Machine-learning estimates, not calculations

{"compound": "SiC", "space_group": "P63mc", "system": "Re migration by the vacancy mechanism, 4H, on C's site, paired with a vacancy of C, charge +1", "method": "ML-estimated r2SCAN", "migration barrier [eV]": 5.13}
{"compound": "diamond cubic Si", "space_group": "Fd-3m", "system": "Pt on Si's site next to Re on Si's site", "method": "ML-estimated HSE06", "remark": "shallow levels aren't counted", "(2+/1+) charge transition level above the VBM [eV]": 0.44}
{"compound": "baddeleyite-type HfO2", "system": "niobium–nickel complex (Nb_{Hf}–Ni_{Hf})", "method": "estimated HSE06", "complex binding energy (positive means attraction) for neutral pair from neutral constituents [eV]": 2.59}
{"compound": "rutile GeO2", "system": "aluminum–magnesium complex (Al_{Ge}–Mg_{Ge})", "method": "ML-predicted HSE06", "remark": "shallow levels aren't counted", "(1-/2-) charge transition level above the VBM [eV]": 1.31}